NiAl(110)/CaF2(110) (fluorite structure) | ML-r²SCAN+rVV10 (remark: this method failed a lab check) | ideal work of separation (W_sep) 0.61 J/m^2
AgMg(110)/BaF2(110) (fluorite structure) | ML-r²SCAN+rVV10 (remark: this method failed a lab check) | ideal work of separation (W_sep) 0.56 J/m^2
Sb(0001) on RuO2(100) (rutile structure) | ML-r²SCAN+rVV10 (remark: this method failed a lab check) | ideal work of separation (W_sep) 0.81 J/m^2
Ni(001)/KMgF3(110) (cubic perovskite structure) | ML-r²SCAN+rVV10 (remark: this method failed a lab check) | ideal work of separation (W_sep) 0.73 J/m^2
Al3Sc(111)/YF3(010) (β-YF3 structure) | ML-r²SCAN+rVV10 (remark: this method failed a lab check) | ideal work of separation (W_sep) 0.41 J/m^2
Cu3Au(111)/MgF2(110) (rutile structure) | ML-r²SCAN+rVV10 (remark: this method failed a lab check) | ideal work of separation (W_sep) 0.54 J/m^2
Al3Sc(111)/LaAlO3(10−14) (rhombohedral perovskite structure) | ML-r²SCAN+rVV10 (remark: this method failed a lab check) | ideal work of separation (W_sep) 1.27 J/m^2
V(110) on B-ended YB2(0001) (aluminium diboride structure) | ML-r²SCAN+rVV10 (remark: this method failed a lab check) | ideal work of separation (W_sep) 6.59 J/m^2
CoAl(110)/La2SiO5(100) (X1 oxyorthosilicate structure) | ML-r²SCAN+rVV10 (remark: this method failed a lab check) | ideal work of separation (W_sep) 1.06 J/m^2
Co(0001)/Sr-terminated SrSnO3(010) (orthorhombic perovskite structure) | ML-r²SCAN+rVV10 (remark: this method failed a lab check) | ideal work of separation (W_sep) 1.07 J/m^2
Sc(0001)/Al-terminated Ti3AlC2(0001) (312 MAX structure) | ML-r²SCAN+rVV10 (remark: this method failed a lab check) | ideal work of separation (W_sep) 3.03 J/m^2
Co(0001) on Ta2C(0001) (anti-CdI2 structure) | ML-r²SCAN+rVV10 (remark: this method failed a lab check) | ideal work of separation (W_sep) 5.37 J/m^2
Ru(0001)/AlF3(11−20) (rhombohedral trifluoride structure) | ML-r²SCAN+rVV10 (remark: this method failed a lab check) | ideal work of separation (W_sep) 0.40 J/m^2
W(110)/NaTaO3(010) (orthorhombic perovskite structure) | ML-r²SCAN+rVV10 (remark: this method failed a lab check) | ideal work of separation (W_sep) 0.88 J/m^2
TiN(001)/Sr-terminated SrSnO3(010) (orthorhombic perovskite structure) | ML-r²SCAN+rVV10 (remark: this method failed a lab check) | ideal work of separation (W_sep) 0.91 J/m^2
In(101)/Zr-terminated Zr2SnC(0001) (211 MAX structure) | ML-r²SCAN+rVV10 (remark: this method failed a lab check) | ideal work of separation (W_sep) 3.03 J/m^2